Task: estimate the ML-PBEsol result for SrPdPt (Imma).
Answer: bulk modulus K 119 GPa

Q: What does ML-r2SCAN give for Ga2Au2Mg2Ba (Pmm2)?
A: The bulk modulus K is 57 GPa.

Q: What does ML-r2SCAN give for Ag3Zr (Pmmn)?
A: The bulk modulus K is 118 GPa.

Q: What does ML-r2SCAN+rVV10 give for C2H6TeI2 (dimethyltellurium diiodide) (C2/c)?
A: The bulk modulus K is 11 GPa.

Task: estimate the ML-r2SCAN result for InSi11MoIr6 (P3212).
Answer: bulk modulus K 200 GPa

Q: What does ML-r2SCAN give for Pd4NiCa3 (Pmmm)?
A: The bulk modulus K is 78 GPa.

Q: What does ML-r2SCAN give for Pt3NiLa4 (Pmm2)?
A: The bulk modulus K is 81 GPa.

Task: estimate the ML-r2SCAN result for BeGaSbTe (R3m).
Answer: bulk modulus K 55 GPa

Q: What does ML-r2SCAN give for Ga9Pd2Yb3 (Immm)?
A: The bulk modulus K is 84 GPa.

Q: What does ML-r2SCAN give for NiBa6Te2C3 (Pm-3m)?
A: The bulk modulus K is 40 GPa.

Task: estimate the ML-r2SCAN result for BeLi6O4 (C2/c).
Answer: bulk modulus K 92 GPa

Task: estimate the ML-r2SCAN+U+rVV10 result for Ni3Si4O12H2 (Ccce).
Answer: bulk modulus K 73 GPa

Task: estimate the ML-r2SCAN result for Ag2CaSrP2 (P-3m1).
Answer: bulk modulus K 64 GPa

Task: estimate the ML-r2SCAN+U result for Ba4Ge11O26 (P1).
Answer: bulk modulus K 76 GPa

Task: estimate the ML-r2SCAN+rVV10 result for Sc4Sb3S (Pmmm).
Answer: bulk modulus K 78 GPa

Task: estimate the ML-r2SCAN result for Hf2PNSe (P4/mmm).
Answer: bulk modulus K 134 GPa

Q: What does ML-r2SCAN give for PtMo3Ga2Al (P-62m)?
A: The bulk modulus K is 196 GPa.

Task: estimate the ML-r2SCAN result for NaCa2Se (P4/nmm).
Answer: bulk modulus K 21 GPa

Q: What does ML-r2SCAN give for Ga5ZnLa6 (Immm)?
A: The bulk modulus K is 53 GPa.

Task: estimate the ML-r2SCAN+rVV10 result for (C2H5Bi4)(BiO3) (Cc).
Answer: bulk modulus K 24 GPa

Task: estimate the ML-r2SCAN result for Pt9Cu4In3NbTa3 (F-43m).
Answer: bulk modulus K 201 GPa

Task: estimate the ML-r2SCAN+U result for Zn2Mn4Rb3K6O16 (P-1).
Answer: bulk modulus K 37 GPa

Task: estimate the ML-r2SCAN result for Pt6TaMg (P4/mmm).
Answer: bulk modulus K 240 GPa

Q: What does ML-r2SCAN+rVV10 give for P6H9GdO9 (P21)?
A: The bulk modulus K is 20 GPa.